Task: estimate the ML-r²SCAN result for Ba2RuAuN in Pmmm.
Answer: compression modulus 65 GPa